Approximate values: calculated results with some random noise added.

Note that the approximate hybrid DFT (HSE06) metastable (5+/4+) level's depth below the conduction band minimum for the C–H complex (C_O–H_i) in ordered Hf0.5Zr0.5O2 (Pc, an ordered alloy) is 1.95 eV.
The complex binding energy (positive = bound) for neutral defects for the Mg–Zr complex (Mg_Sc–Zr_Sc) in C-type Sc2O3, according to approximate hybrid DFT (HSE06), is about 5.0 eV.
Our approximate r2SCAN+rVV10 estimate of the unrelaxed separation energy per unit area for the V(110)–ML GaSe interface (remark: the sheet didn't stay whole) is about 3.9 J/m2.
The approximate DFT (r2SCAN) value of the segregation free energy at grain boundaries (ΔF_seg) for zirconium in palladium at 850 K is 0.1 eV.
Our approximate hybrid DFT (HSE06) estimate of the interface segregation energy E_seg with respect to bulk Ge for Te_Ge at the GaAs/Ge(001) heterointerface (1.55×10¹⁴ per cm²) is about -0.3 eV.
Using approximate hybrid DFT (HSE06), we find that the interface segregation energy E_seg with respect to bulk Ge for In_Ge at the GaAs/Ge(001) heterointerface (1.55×10¹⁴ per cm²) is -0.7 eV.
Method: approximate DFT (r2SCAN); property: metastable (0/−) level relative to the valence band maximum; structure: Sb on Sn's site next to a vacancy of Sn in rutile SnO2 (P42/mnm) (remark: the host may rearrange around Sb_Sn–v_Sn(0); Sb_Sn–v_Sn can rearrange into a lower defect); value: 0.65 eV.
In the case of As migration by the interstitial mechanism in Y2O3 (Ia-3, bixbyite, charge +3), the migration energy (Em) for three-dimensional transport from approximate DFT (r2SCAN) is about 2.1 eV.
